Estimates from a network trained on simulations for real and hypothetical materials (not simulated directly).

We ran ML-r²SCAN+rVV10 on ML PtS2/WSi2(110) and found that its rigid work of separation is 1.43 J/m2. When the (113) surface of B4 Ho1 Ru2 Y1 in Amm2, No. 38 is calculated with ML-r2SCAN meta-GGA, the vacuum work function is 3.70 eV. We ran ML-r²SCAN+rVV10 with HSE06 band edges on the CuZn(110)/NaF(001) interface and found that its n-type Schottky barrier is 4.11 eV. When Al1 Mo1 Nb1 O7 in P-1, No. 2 is calculated with ML-r²SCAN+rVV10, the bulk modulus B_0 is 97 GPa. We ran ML-r2SCAN meta-GGA on PrY3S6 in P21/m (at 300 K) and found that its lattice thermal conductivity κ_l in the absence of isotopic disorder is 3.6 W m-1 K-1. We ran ML-r²SCAN+rVV10 with HSE06 band edges on R-3m RbYS2(0001) on P63mc InN(10-10) and found that its valence-band offset (film minus the substrate) is 1.02 eV. When a dilute Ga dopant in Cu (copper) in P6_3/mmc, No. 194 is calculated with ML-r2SCAN meta-GGA, the ΔH_sol (elemental solute reference) is -0.45 eV. We ran ML-r²SCAN+rVV10 on WSe2(0001) [P6_3/mmc]/HfB2(10-11) [P6/mmm] (remark: this method failed a lab check) and found that its work of separation (WoS) is 0.62 J/m2.